These calculated values have been blurred a little, so none is exact.

Estimated work of separation for Cs(110) [Im-3m] deposited on LiZnP(110) [F-43m] (remark: this method failed a lab check: work of separation) (approximate r2SCAN+rVV10): 0.71 J/m².
Property: work of separation; system: a film of Sn(100) on α-cristobalite-structured SiO2(101) (remark: this method failed a lab check: a work of adhesion's change between two substrates); approximate r2SCAN+rVV10 value: 0.13 J/m².
What does approximate r2SCAN+rVV10 give for the work of separation of Sb2Te3(0001) [R-3m] deposited on Sb2Te2Se(0001) [R-3m]? 0.05 J/m².
For Cu3NbS4(110) [P-43m] deposited on LaFeO3(100) [Pnma], the approximate r2SCAN+rVV10 work of separation is about 0.98 J/m².
For the work of separation of AlF3(01-12) [R-3c] deposited on ZrO2(110) [Fm-3m], approximate r2SCAN+rVV10 yields 0.6 J/m².
The approximate r2SCAN+rVV10 result for the work of separation of ScPd3(100) [Pm-3m] deposited on CaMg2Sb2(0001) [P-3m1] (remark: this method failed a lab check: work of separation) is 2.02 J/m².
For MoTe2(001) [P2_1/m] deposited on SiB3(010) [Imma] (remark: this method failed a lab check: work of separation), the approximate r2SCAN+rVV10 work of separation is 0.7 J/m².
Our approximate r2SCAN+rVV10 estimate of the work of separation for a film of Os(0001) on LiGaO2(100) (remark: this method failed a lab check: a work of adhesion's change between two substrates) is 2.22 J/m².
Evaluating the work of separation for ZrB2(11-20) [P6/mmm] deposited on ZrGe2(010) [Cmcm] with approximate r2SCAN+rVV10 gives 3.10 J/m².
Modelling a film of Au(001) on Ta-terminated Ta2B(001) with approximate r2SCAN+rVV10, one finds that the work of separation is about 4.3 J/m².
Going by approximate r2SCAN+rVV10, the work of separation for CuAu3(110) [Pm-3m] deposited on CdP2(100) [Pna2_1] (remark: this method failed a lab check: work of separation) should be about 1.85 J/m².
